Estimated by a model fitted to DFT

Co(10-11) [P63/mmc] on top of WB2(0001) [P63/mmc] by estimated r2SCAN+rVV10 → work of separation per unit area 5.33 J/m^2
LiI(110) [Fm-3m] on top of CuInSe2(110) [I-42d] by estimated r2SCAN+rVV10 → work of separation per unit area 0.56 J/m^2
K(110) on MoB2(01−12) (rhombohedral MoB2 structure) by estimated r2SCAN+rVV10 (remark: this method has passed no lab check, and failed one on pairs that react) → interface separation energy 1.34 J/m^2
AlGaN2(110) [Pmc21] [wurtzite (10-10)] on top of MgSiN2(100) [Pna21] by estimated r2SCAN+rVV10 → work of separation per unit area 4.3 J/m^2
I41/amd YSi2(101) on R3m NiS(11-20) by estimated r2SCAN+rVV10 → work of separation per unit area 2.27 J/m^2
BaNb4O6(001) [P4/mmm] on top of LaPd3(100) [Pm-3m] by estimated r2SCAN+rVV10 → work of separation per unit area 2.65 J/m^2
Pnma SrNbO3(010) on F-43m GaP(110) by estimated r2SCAN+rVV10 (remark: this method failed a lab check: work of separation) → work of separation per unit area 1.22 J/m^2
Pm-3m TbMg(100) on Fm-3m YSe(100) by estimated r2SCAN+rVV10 → work of separation per unit area 1.44 J/m^2
PbSe(110) [Fm-3m] on top of SrSe(100) [Fm-3m] by estimated r2SCAN+rVV10 → work of separation per unit area 0.44 J/m^2
Ta2AlC(0001) [P63/mmc] on top of PtAl(111) [P213] by estimated r2SCAN+rVV10 → work of separation per unit area 4.61 J/m^2
YGe3(010) [Cmcm] on top of Sn2S3(101) [Pnma] by estimated r2SCAN+rVV10 (remark: this method failed a lab check: work of separation) → work of separation per unit area 1.45 J/m^2
TmAu(111) [Pm-3m] on top of BaSnO3(100) [Pm-3m] by estimated r2SCAN+rVV10 (remark: this method failed a lab check: work of separation) → work of separation per unit area 3.27 J/m^2
Si-terminated W5Si3-type Mo5Si3(110) with a Ta(110) overlayer by estimated r2SCAN+rVV10 (remark: this method has passed no lab check, and failed one on pairs that react) → interface separation energy 4.51 J/m^2
ScSe(100) [Fm-3m] on top of Ir2Si(001) [Pnma] by estimated r2SCAN+rVV10 → work of separation per unit area 2.86 J/m^2
P63/mmc AlTi4N3(0001) on Fd-3m C(110) by estimated r2SCAN+rVV10 (remark: this method failed a lab check: work of separation) → work of separation per unit area 6.84 J/m^2
Os(10-10) [P63/mmc] on top of Cr3C(010) [Pnma] by estimated r2SCAN+rVV10 → work of separation per unit area 7.6 J/m^2
ThP(100) [Fm-3m] on top of Ti2GaN(0001) [P63/mmc] by estimated r2SCAN+rVV10 → work of separation per unit area 2.89 J/m^2
Im-3m Li(110) on Pm-3m HoRh(100) by estimated r2SCAN+rVV10 → work of separation per unit area 2.35 J/m^2
Im-3m W(110) on Cmcm Nb2B3(010) by estimated r2SCAN+rVV10 → work of separation per unit area 4.83 J/m^2
Pnnm Zr2Se(110) on Pnma Ni2Si(100) by estimated r2SCAN+rVV10 → work of separation per unit area 3.9 J/m^2
F-43m BeTe(110) on C2/m HgCdO2(11-1) by estimated r2SCAN+rVV10 → work of separation per unit area 0.89 J/m^2
ZrO2(101) [P42/nmc] on top of GaSe(0001) [P63/mmc] by estimated r2SCAN+rVV10 → work of separation per unit area 0.48 J/m^2
Sr-terminated cubic perovskite-type SrVO3(001) with a TiN(001) overlayer by estimated r2SCAN+rVV10 (remark: this method has passed no lab check, and failed one on pairs that react) → interface separation energy 0.93 J/m^2
Pm-3m TbMg(100) on I4/mmm BaO2(001) by estimated r2SCAN+rVV10 (remark: this method failed a lab check: work of separation) → work of separation per unit area 6.22 J/m^2
Fm-3m GeTe(100) on P42/mnm ZnF2(100) by estimated r2SCAN+rVV10 → work of separation per unit area 0.32 J/m^2
TiTe2(0001) [P-3m1] on top of MoN(11-20) [P63mc] by estimated r2SCAN+rVV10 → work of separation per unit area 1.24 J/m^2
LuIr2(111) [Fd-3m] on top of Al2Ge2O7(110) [C2/c] by estimated r2SCAN+rVV10 (remark: this method failed a lab check: work of separation) → work of separation per unit area 3.04 J/m^2
HoAs(100) [Fm-3m] on top of Ta5B6(010) [Cmmm] by estimated r2SCAN+rVV10 → work of separation per unit area 2.18 J/m^2
HoTe(100) [Fm-3m] on top of V2C(110) [Pbcn] by estimated r2SCAN+rVV10 → work of separation per unit area 2.51 J/m^2
YPd3(111) [Pm-3m] on top of Fe(110) [Im-3m] by estimated r2SCAN+rVV10 → work of separation per unit area 3.37 J/m^2
AgBr(110) [Fm-3m] on top of CdSiAs2(101) [I-42d] by estimated r2SCAN+rVV10 → work of separation per unit area 0.69 J/m^2
LaMg(110) [Pm-3m] on top of YP(100) [Fm-3m] by estimated r2SCAN+rVV10 → work of separation per unit area 1.36 J/m^2